## TiO2 in No. 87, O vacancy
ML-HSE06 hybrid DFT results
remark: further charges may be stable
donor ionization energy (+1/0): 0.5 eV

## Ba3CaSb2O9 in No. 194, Ta dopant on a Sb site
ML-HSE06 hybrid DFT results
remark: further charges may be stable
donor ionization energy (+1/0): 4.0 eV

## InAs in No. 186, Zr dopant on an In site
ML-DD-RSH-CAM results
remark: further charges may be stable
donor ionization energy (+1/0): 0.0 eV

## BaMg2As2 in P-3m1, Al on Mg's site
ML-r2SCAN+rVV10 with HSE06 band edges results
remark: further charges may be stable
donor ionization energy (+1/0): 0.0 eV

## BaGeF6 in No. 166, F vacancy
ML-r2SCAN with HSE06 band edges results
remark: further charges may be stable
donor ionization energy (+1/0): 3.3 eV

## MgSnO3 in No. 161, Mo dopant on a Sn site
ML-HSE06 hybrid DFT results
remark: further charges may be stable
donor ionization energy (+1/0): 1.2 eV

## Rb3Sb in No. 194, Ba dopant on a Rb site
ML-HSE06 hybrid DFT results
remark: further charges may be stable
donor ionization energy (+1/0): 0.0 eV

## ZnSiAsP in No. 9, Nb dopant on a Si site
ML-DD-RSH-CAM results
remark: further charges may be stable
donor ionization energy (+1/0): 1.4 eV